Surrogate-model predictions

Compound & Space group & System & Functional & Result \\
\hline
hexagonal GaN & - & oxygen–beryllium complex (O$_{N}$–Be$_{i}$) & estimated DFT-HSE06 & binding energy of the complex ((O$_{N}$–Be$_{i}$)$^{3+}$ formed from O$_{N}^{+}$ + Be$_{i}^{2+}$, positive means attraction) -1.23 eV \\
wurtzite ZnO & No. 186 & manganese–phosphorus complex (Mn$_{Zn}$–P$_{O}$) & ML-predicted DFT-HSE06 & binding energy of the complex (neutral pair from neutral constituents, positive means attraction) 0.99 eV \\